Machine-learning estimates (not first-principles results):

## MgNiZrO4 (P2), (001) surface, from the bulk band edges
ML-HSE06 results
ionization energy: 6.72 eV

## zircon-type HfSiO4(101)/rhombohedral ZnGeO3(0001) interface
ML-r²SCAN+rVV10 with HSE06 band edges results
valence offset (film less substrate): 0.20 eV

## Na3Cd2RuO6 (C2/m), (10-1) surface
ML-r2SCAN results
ionization energy: 4.37 eV

## CaAg4In2 (R-3m)
ML-r2SCAN results
bulk modulus: 60 GPa

## amorphous Zr87Al13 oxynitride with 29% N
ML-r2SCAN results
remark: a learned potential made the glass
static dielectric constant: 25.5

## SiTaOxNy glass (Si:Ta = 69:31, O:N = 65:35)
ML-HSE06 results
remark: a learned potential made the glass
predicted gap with tail states: 3.28 eV

## orthorhombic SrSnO3(010)/cubic LaP(100) interface
ML-r²SCAN+rVV10 with HSE06 band edges results
valence offset (film less substrate): -3.22 eV

## La2Rh6B (Fm-3m)
ML-r2SCAN results
predicted band gap: 0.00 eV